ML estimates for known or invented materials:

We ran ML-r2SCAN+rVV10 with HSE06 band edges on P21/c Pd7Se2(10-1) on I-42d MgSiAs2(001) (remark: this method failed a lab check) and found that its Schottky barrier Φ_n is 1.00 eV. We ran ML-r2SCAN+rVV10 with HSE06 band edges on a P-3m1 TiTe2(0001) contact on C2/m Gd3BiO3(20-1) (remark: this method failed a lab check; 4f levels left out) and found that its Schottky barrier Φ_n is 0.84 eV. We ran ML-r2SCAN+rVV10 with HSE06 band edges on a R-3m PdCoO2(0001) contact on Fm-3m NaI(100) (remark: this method failed a lab check) and found that its Schottky barrier Φ_n is 0.90 eV. We ran ML-r2SCAN+rVV10 with HSE06 band edges on a Cmcm NbB(111) contact on Fm-3m TbN(100) (remark: this method failed a lab check; 4f levels left out) and found that its Schottky barrier Φ_n is -0.25 eV.